Estimated by a model fitted to DFT

We ran surrogate r²SCAN on Ni migration by the vacancy mechanism in SiC in P63mc (4H, on Si's site, paired with a vacancy of Si, charge -1) and found that its migration barrier is 3.34 eV.
When a Be<sub>Hf</sub>-N<sub>O</sub> pair in baddeleyite-type hafnium dioxide is calculated with estimated HSE06 (remark: shallow levels aren't counted), the (5+/3+) defect level above the top of the valence band is 0.5 eV.